ML-r2SCAN+rVV10 with HSE06 band edges predicts that a V_Ag center in InAgSiTe4 in I-4, No. 82 (remark: further charges may be stable) has an acceptor ionization energy (−1/0) of 0.0 eV.
ML-r2SCAN with HSE06 band edges gives an O_i center in PtMgBa3O6 in R-3c, No. 167 (remark: further charges may be stable) an acceptor ionization energy (−1/0) of 2.1 eV.